Surrogate-model predictions

With estimated r2SCAN+rVV10, we obtain for orthorhombic GeSe(100)/orthorhombic YCuS$_{2}$(100) an ideal work of separation (W$_{sep}$) of 0.32 J m⁻².
With estimated r2SCAN+rVV10, we obtain for tetragonal CoPt(001)/monoclinic HfO$_{2}$(10$\bar{1}$) (remark: this method failed a lab check: work of separation) an ideal work of separation (W$_{sep}$) of 1.69 J m⁻².
Calculations on cubic TaN(100)/tetragonal HfO$_{2}$(001) with estimated r2SCAN+rVV10 (remark: this method failed a lab check: work of separation) yield an ideal work of separation (W$_{sep}$) of 2.17 J m⁻².
With estimated r2SCAN+rVV10, we obtain for hexagonal Zr$_{5}$Al$_{3}$C(10$\bar{1}$0)/orthorhombic CoB(210) an ideal work of separation (W$_{sep}$) of 3.7 J m⁻².
With estimated r2SCAN+rVV10, we obtain for rhombohedral MgCN$_{2}$(01$\bar{1}$2)/orthorhombic Sr$_{3}$As$_{4}$(010) an ideal work of separation (W$_{sep}$) of 0.43 J m⁻².
Calculations on Fm-3m K2Te(110) on Pbam PbZrO3(100) with estimated r2SCAN+rVV10 yield an ideal work of separation (W$_{sep}$) of 0.65 J m⁻².
Calculations on cubic BaTe(100)/tetragonal BiOCl(001) with estimated r2SCAN+rVV10 yield an ideal work of separation (W$_{sep}$) of 0.26 J m⁻².
With estimated r2SCAN+rVV10, we obtain for orthorhombic VB(010)/cubic HfW$_{2}$(110) an ideal work of separation (W$_{sep}$) of 5.54 J m⁻².
Calculations on tetragonal ZrS(001)/orthorhombic PdSi(011) with estimated r2SCAN+rVV10 yield an ideal work of separation (W$_{sep}$) of 1.07 J m⁻².
With estimated r2SCAN+rVV10, we obtain for Al(111) on MoB2(01−12) (rhombohedral MoB2 structure) (remark: this method has passed no lab check, and failed one on pairs that react) a separation work of 3.03 J m⁻².
With estimated r2SCAN+rVV10, we obtain for γ′-Cu$_{3}$Al(100)/hexagonal Tb(10$\bar{1}$1) an ideal work of separation (W$_{sep}$) of 2.58 J m⁻².
Calculations on Mn5Si3-type Y$_{5}$Si$_{3}$(10$\bar{1}$0)/tetragonal Ba$_{3}$In$_{2}$O$_{6}$(001) with estimated r2SCAN+rVV10 (remark: this method failed a lab check: work of separation) yield an ideal work of separation (W$_{sep}$) of 1.78 J m⁻².
With estimated r2SCAN+rVV10, we obtain for tetragonal TiAl$_{3}$(112)/monoclinic HfSe$_{3}$(001) (remark: this method failed a lab check: work of separation) an ideal work of separation (W$_{sep}$) of 1.08 J m⁻².
With estimated r2SCAN+rVV10, we obtain for P6/mmm TaB2(0001) on P-3m1 CaI2(0001) (remark: this method failed a lab check: work of separation) an ideal work of separation (W$_{sep}$) of 0.41 J m⁻².
With estimated r2SCAN+rVV10, we obtain for Fd-3m ZrMo2(110) on P2/c ScTaO4(110) (remark: this method failed a lab check: work of separation) an ideal work of separation (W$_{sep}$) of 2.46 J m⁻².
With estimated r2SCAN+rVV10, we obtain for Fm-3m Cu(111) on P63/mmc Li3P(10-10) (remark: this method failed a lab check: work of separation) an ideal work of separation (W$_{sep}$) of 0.99 J m⁻².
Calculations on monoclinic LaTaO$_{4}$(001)/rhombohedral LaAlO$_{3}$(10$\bar{1}$4) with estimated r2SCAN+rVV10 yield an ideal work of separation (W$_{sep}$) of 1.78 J m⁻².
Calculations on rhombohedral InF$_{3}$(10$\bar{1}$4)/cubic CuCl(110) with estimated r2SCAN+rVV10 yield an ideal work of separation (W$_{sep}$) of 0.69 J m⁻².
With estimated r2SCAN+rVV10, we obtain for fcc Al(100)/tetragonal TiSb$_{2}$(112) an ideal work of separation (W$_{sep}$) of 1.56 J m⁻².
With estimated r2SCAN+rVV10, we obtain for Fm-3m Mg2Ge(110) on Fd-3m C(110) an ideal work of separation (W$_{sep}$) of 2.63 J m⁻².
Calculations on P63/mmc Mg(0001) on P6222 NbSi2(0001) with estimated r2SCAN+rVV10 yield an ideal work of separation (W$_{sep}$) of 2.04 J m⁻².
With estimated r2SCAN+rVV10, we obtain for an Al(111)/anti-rutile-type Ti$_{2}$N(110) stack (remark: this method has passed no lab check, and failed one on pairs that react) a separation work of 3.05 J m⁻².
With estimated r2SCAN+rVV10, we obtain for tetragonal V$_{5}$Si$_{3}$(100)/rutile IrO$_{2}$(100) an ideal work of separation (W$_{sep}$) of 4.78 J m⁻².
With estimated r2SCAN+rVV10, we obtain for orthorhombic Y$_{3}$Ge$_{4}$(001)/tetragonal CdSiAs$_{2}$(110) (remark: this method failed a lab check: work of separation) an ideal work of separation (W$_{sep}$) of 1.51 J m⁻².